# Surrogate-model predictions for real and hypothetical materials (not calculations)

silver tin fluoride Ag3SnF7 (Cm, no. 8) by ML-r²SCAN -> piezoelectric stress coefficient e_33 maximized over crystal orientation 0.36 C/m²
Na2Ca2C3O9 (R3, no. 146) by ML-r²SCAN -> piezoelectric stress coefficient e_33 maximized over crystal orientation 0.45 C/m²
GaLiGeSe4 (I-4, no. 82) by ML-r²SCAN -> piezoelectric stress coefficient e_33 maximized over crystal orientation 0.10 C/m²
barium thallium fluoride BaTl2F8 (I422, no. 97) by ML-r²SCAN -> piezoelectric stress coefficient e_33 maximized over crystal orientation 0.03 C/m²
As2S3 (P2_1, no. 4) by ML-r2SCAN+rVV10 and r2SCAN -> piezoelectric stress coefficient e_33 maximized over crystal orientation 0.17 C/m²
SnBe2GeP4 (I-4, no. 82) by ML-r²SCAN -> piezoelectric stress coefficient e_33 maximized over crystal orientation 0.09 C/m²
V3Zn2As2O11 (Pna21) by ML-r2SCAN+U and HSE06 -> piezoelectric stress coefficient e_33 maximized over crystal orientation 0.52 C/m²
Sn2Mg2AsSb3 (C2, no. 5) by ML-r2SCAN+rVV10 and r2SCAN -> piezoelectric stress coefficient e_33 maximized over crystal orientation 0.06 C/m²
Al2SbP (P-4m2) by ML-r²SCAN -> piezoelectric stress coefficient e_33 maximized over crystal orientation 0.08 C/m²
BiMnLiNa3TeO10 (R3m, no. 160) by ML-r²SCAN -> piezoelectric stress coefficient e_33 maximized over crystal orientation 0.69 C/m²
CdMn4P12O27 (Pm, no. 6) by ML-r2SCAN+U and HSE06 -> piezoelectric stress coefficient e_33 maximized over crystal orientation 0.37 C/m²
Ba3Sb2P (P-62m) by ML-r²SCAN -> piezoelectric stress coefficient e_33 maximized over crystal orientation 0.03 C/m²
AgNbMoO6 (R3) by ML-r²SCAN -> piezoelectric stress coefficient e_33 maximized over crystal orientation 4.81 C/m²
U3O7F (Amm2) by ML-r2SCAN+U and HSE06 -> piezoelectric stress coefficient e_33 maximized over crystal orientation 0.82 C/m²
Pr4S4Te3 (Cm, no. 8) by ML-r²SCAN -> piezoelectric stress coefficient e_33 maximized over crystal orientation 0.41 C/m²
MgCa2SbAs (Cmc2_1, no. 36) by ML-r2SCAN+rVV10 and r2SCAN -> piezoelectric stress coefficient e_33 maximized over crystal orientation 0.33 C/m²
magnesium mercury cadmium selenide Mg2HgCdSe4 (I-42m, no. 121) by ML-r2SCAN+rVV10 and r2SCAN -> piezoelectric stress coefficient e_33 maximized over crystal orientation 0.31 C/m²
Li2TeSe2S (Cc) by ML-r2SCAN+rVV10 and r2SCAN -> piezoelectric stress coefficient e_33 maximized over crystal orientation 0.67 C/m²
V5CdCs4O15F (P4, no. 75) by ML-r²SCAN -> piezoelectric stress coefficient e_33 maximized over crystal orientation 0.56 C/m²
AgSbWO6 (R3, no. 146) by ML-r²SCAN -> piezoelectric stress coefficient e_33 maximized over crystal orientation 2.55 C/m²
NaSc4O10 (Pmm2) by ML-r2SCAN+U and HSE06 -> piezoelectric stress coefficient e_33 maximized over crystal orientation 0.56 C/m²
Bi6Ag9Cs16Te2As (P1, no. 1) by ML-r2SCAN+rVV10 and r2SCAN -> piezoelectric stress coefficient e_33 maximized over crystal orientation 0.09 C/m²
beryllium zinc phosphide BeZnP4 (P4_3, no. 78) by ML-r²SCAN -> piezoelectric stress coefficient e_33 maximized over crystal orientation 0.05 C/m²
K9Na3CdBe5F24 (R3) by ML-r²SCAN -> piezoelectric stress coefficient e_33 maximized over crystal orientation 0.18 C/m²